Estimated by a model fitted to DFT

| Crystal | Functional | Remark | W_sep [J/m2] |
|---|---|---|---|
| Cu2MgSiS4(010) with a Cr2AlC(0001) overlayer | ML-estimated r2SCAN+rVV10 | this method failed a lab check: work of separation | 1.99 |
| Ni(111) deposited on NaF(110) | ML-estimated r2SCAN+rVV10 | this method failed a lab check: a work of adhesion's change between two substrates | 0.6 |
| Bi2Se3(0001) with a Co2MnGa(110) overlayer | ML-estimated r2SCAN+rVV10 | this method failed a lab check: work of separation | 1.12 |
| Os(10-11) with a TaS2(0001) overlayer | ML-estimated r2SCAN+rVV10 | - | 2.14 |
| Cr(110) with a LaGa2(0001) overlayer | ML-estimated r2SCAN+rVV10 | - | 3.32 |
| TaN(11-20) (P-6m2) with a ThRh3(111) overlayer | ML-estimated r2SCAN+rVV10 | - | 4.4 |
| PaIr3(110) with a ScPt3(110) overlayer | ML-estimated r2SCAN+rVV10 | - | 5.58 |
| rhombohedral MoS2(0001) with a GaAsO4(0001) overlayer | ML-estimated r2SCAN+rVV10 | - | 0.38 |
| PaIr3(100) with a Ta3S2(010) overlayer | ML-estimated r2SCAN+rVV10 | - | 1.67 |
| Pm-3m TbMg(110) on P63mc ZnO(11-20) | ML-estimated r2SCAN+rVV10 | this method failed a lab check: work of separation | 2.69 |
| Pb(111) with a Ti8C5(0001) overlayer | ML-estimated r2SCAN+rVV10 | - | 2.68 |
| Ni3Si(111) with a V(111) overlayer | ML-estimated r2SCAN+rVV10 | - | 4.31 |
| K2Se3(010) with a TiAl3(001) overlayer | ML-estimated r2SCAN+rVV10 | this method failed a lab check: work of separation | 2.31 |
| BeSiN2(100) with an InBr(010) overlayer | ML-estimated r2SCAN+rVV10 | - | 1.11 |
| Co(0001) deposited on BeAl2O4(101) | ML-estimated r2SCAN+rVV10 | this method failed a lab check: a work of adhesion's change between two substrates | 1.38 |
| ZrTe3(001) with a Pm(0001) overlayer | ML-estimated r2SCAN+rVV10 | - | 2.12 |
| Fm-3m Au(111) on I41/amd BaCu2O2(112) | ML-estimated r2SCAN+rVV10 | this method failed a lab check: work of separation | 1.14 |
| TaRuSb(110) with a CdZnTe2(112) [zincblende (110)] overlayer | ML-estimated r2SCAN+rVV10 | - | 1.84 |
| PdS2(001) with a Ba2ZnO3(001) overlayer | ML-estimated r2SCAN+rVV10 | - | 0.6 |
| P-3m1 PtSe2(0001) on Cmcm InBr(110) | ML-estimated r2SCAN+rVV10 | this method failed a lab check: work of separation | 0.34 |
| IrSi(010) with a Ta2C(01-11) overlayer | ML-estimated r2SCAN+rVV10 | - | 3.8 |
| P4/mmm TiAl(001) on P42/mnm CoGa3(001) | ML-estimated r2SCAN+rVV10 | - | 4.66 |
| SnSb2Te4(0001) with a CaGeN2(110) overlayer | ML-estimated r2SCAN+rVV10 | - | 0.39 |
| LiGa(111) with a Ni3C(01-12) overlayer | ML-estimated r2SCAN+rVV10 | - | 2.89 |
| Al(111) with a Nb2AlC(0001) overlayer | ML-estimated r2SCAN+rVV10 | - | 3.87 |
| P63/mmc Nb2GaC(0001) on Pm-3n Nb3Sn(110) | ML-estimated r2SCAN+rVV10 | - | 4.6 |
| NbIr3(100) with a BaPd(111) overlayer | ML-estimated r2SCAN+rVV10 | - | 2.72 |
| cubic ZnS(110) with a Ga2Te5(121) overlayer | ML-estimated r2SCAN+rVV10 | - | 0.48 |
| Cu2O(111) with a PtTe2(0001) overlayer | ML-estimated r2SCAN+rVV10 | this method failed a lab check: work of separation | 0.89 |
| Fd-3m LaRu2(100) on Pm-3m ErMg(100) | ML-estimated r2SCAN+rVV10 | - | 3.44 |
| ScNiSb(110) with a K2Pt(110) overlayer | ML-estimated r2SCAN+rVV10 | - | 1.37 |
| R-3m Sb2Te3(0001) on Fm-3m HfO2(111) | ML-estimated r2SCAN+rVV10 | - | 0.31 |